Output of a DFT surrogate for possibly hypothetical materials (not calculations):

Compound	Symmetry	Functional	Permittivity at 633 nm (ε1)
Cu6AuPt	P4/mmm	ML-DFT (r2SCAN)	-12.6
orthorhombic CuRhTm	Pnma, No. 62	ML-DFT (r2SCAN)	-0.1
tetragonal Zn4Au3Ir	P4/mmm, No. 123	ML-DFT (r2SCAN)	-14.5
YPt6Ni2	P4/mmm	ML-DFT (r2SCAN)	-9.1